Calculated results with some random noise added

| Formula | Symmetry | System | Theory | Result |
|---|---|---|---|---|
| SnO2 | P42/mnm | Mg migration by the interstitial mechanism, rutile, charge +2 | approximate r2SCAN | E_mig along [0 0 1] 0.36 eV |
| C | Fd-3m | Si on C's site next to interstitial C | approximate HSE06 | E_bind (Fermi energy at the valence band edge, > 0 is attractive) 1.07 eV |